ML-DFT-r2SCAN gives tetragonal NbLaBaO5 (#129) a mean lattice thermal conductivity with one isotope of each element at 300 K by the Boltzmann equation in r2SCAN of 2.4 W/(m K).
ML-r2SCAN+U gives trigonal CoMgTeO6 (#163) (at 300 K) an isotopically pure lattice thermal conductivity of 10 W/(m K).
ML-r2SCAN+rVV10 gives trigonal V2CaO6 (#162) a mean lattice thermal conductivity with one isotope of each element at 300 K by the Boltzmann equation in r2SCAN of 4 W/(m K).
ML-r2SCAN+rVV10 gives monoclinic PtS2O8 (#12) (at 300 K) an isotopically pure lattice thermal conductivity of 5 W/(m K).